| Compound | Functional | Remark | θ$_{c}$ [degrees] |
|---|---|---|---|
| CuAu(101)/LiAlO$_{2}$(100) | ML-r²SCAN+rVV10 | this method failed a lab check | 126 |